# Machine-learning estimates for known or invented materials

With ML-hybrid DFT (HSE06), we obtain for Lu2WO6 in C2/c an estimated band gap of 4.14 eV.

With ML-DFT (r2SCAN), we obtain for ScRu6Al5 in Immm an elastic shear modulus of 103 GPa.

With ML-DFT (r2SCAN), we obtain for the (110) surface of GaAl2P3 in Cc (from the bulk band edges) a valence band maximum below the vacuum level of 5.76 eV.

With ML-DFT (r2SCAN), we obtain for Sr2Ga3As2P3Se3 in P21/c (temperature: 300) an isotropic average of the lattice thermal conductivity tensor at 300 K without isotopic disorder (phonon Boltzmann equation, r2SCAN meta-GGA) of 2.92 W/m-K.

Calculations on BaLaPd2In4 in Amm2 with ML-DFT (r2SCAN) yield a plasma energy of 3.40 eV.

With ML-r2SCAN+rVV10, we obtain for amorphous Sn4Ge26Se70 (at.%) (remark: a learned potential made the glass) a mass density (ρ) of 4.23 g/cm^3.

With ML-r2SCAN+rVV10, we obtain for amorphous Ni66Zr25Se9 oxide (remark: a learned potential made the glass) an elastic modulus (E) of 108 GPa.

With ML-DFT (r2SCAN), we obtain for MnZrO3 in P63cm (at 300 K) a lattice thermal conductivity κ_pure of isotopically pure material of 5.9 W/m-K.

With ML-r2SCAN+rVV10 with HSE06 band edges, we obtain for 1L MoSe2 supported on RuAl(110) (remark: this method failed a lab check) a Schottky barrier Φn of 0.82 eV.

Calculations on 1L HfS2 supported on As(01-12) with ML-r2SCAN+rVV10 yield an unrelaxed work of separation W_sep of 0.34 J/m2.

Calculations on FrTlAs(100) in P-1 with ML-DFT (r2SCAN) yield a γ_surf of 0.15 J/m2.

Calculations on Ba2VO4Cl(010) in Pbcm with ML-DFT (r2SCAN) yield a γ_surf of 0.46 J/m2.

With ML-r2SCAN+rVV10, we obtain for neutral v_Se in Tl14V9Te8Se21 in P61 (Se-rich) a formation enthalpy of 1.78 eV.

With ML-DFT (r2SCAN), we obtain for neutral V_Nb in niobium trialuminide in I4/mmm (Nb-rich) a formation enthalpy of 2.89 eV.

Calculations on NbS on ZnO(10-10) with ML-DFT (r2SCAN) yield an interface energy per unit area of 0.09 J/m2.

Calculations on Cd7Sn5As14 in P21/c with ML-DFT (r2SCAN) yield a high-frequency dielectric constant ε∞ (r2SCAN) of 16.1.

With ML-DFT (r2SCAN), we obtain for LiCr2Te4(111) in C2/m a γ_surf of 0.33 J/m2.

Calculations on amorphous ZnO–In2O3–Ga2O3–SnO2 (75.4 mol% ZnO, 9.1 mol% In2O3, 5.1 mol% Ga2O3, 10.3 mol% SnO2) with ML-r2SCAN+rVV10 (remark: a learned potential made the glass) yield an energy of formation ΔEf of -1.66 eV/atom.

Calculations on the Re(0001)–wurtzite-structured ZnO(10−10) interface with ML-r2SCAN+rVV10 (remark: this method failed a lab check) yield an interface separation energy of 1.92 J/m2.

Calculations on V_Y in Mg5Y6O14 in Cmc21 with ML-hybrid DFT (HSE06) (remark: further charges may be stable) yield an E(0/−) - E_VBM of 1.11 eV.

With ML-DFT (r2SCAN), we obtain for a solid solution of titanium in rhodium at a temperature of 600 K a Gibbs energy of GB segregation of -0.16 eV.

Calculations on CaF2(110) (Fm-3m) on CuInO2(01-12) (R-3m) with ML-r2SCAN+rVV10 (remark: this method failed a lab check) yield a work of separation per unit area of 0.80 J/m2.

With ML-r2SCAN+rVV10, we obtain for P63/mmc Zn(0001) on R-3m Sb2Te3(0001) (remark: this method failed a lab check) a work of separation per unit area of 0.45 J/m2.

With ML-r2SCAN with HSE06 band edges, we obtain for H_i in strontium dialuminate in C2/c (under the most favorable growth conditions for the defect) (remark: further charges may be stable) a formation energy with the Fermi level at midgap of 1.13 eV.